All results below come from a machine-learned surrogate that estimates what the named method would give; none is a calculation or measurement. Some random noise has been added.

For reference, the surrogate HSE06 pair binding strength (energy by which the neutral pair lies below its separate neutral constituents) for the nearest-neighbour configuration of a single Br atom replacing Ge and Bi substituting for Ge in SiGe, ordered as zinc blende (the real alloy is random) is 0.9 eV.
With exchange and correlation described by surrogate HSE06, the binding energy of the added interstitial for a vacant site bordered by two Ga in substitutional positions in Si after capturing B at an interstitial site (remark: all defects neutral) is 5.7 eV.
The surrogate HSE06 functional places the neutral complex binding energy for a defect pair in tetragonal SrTiO3 with the Ru_i defect next to a vacancy on the Sr sublattice at 4.90 eV.
Entry for a pair of adjacent defects in MgO comprising the V_O defect and the S-on-O substitution: surrogate HSE06 defect-pair binding energy (all species neutral, positive for attraction) = about -0.2 eV.
The defect binding energy (pair and separate parts all uncharged, positive means bound) for the Ru_i defect as a nearest neighbour of Ag at an interstitial site in silicon, according to surrogate HSE06, is about 0.7 eV.
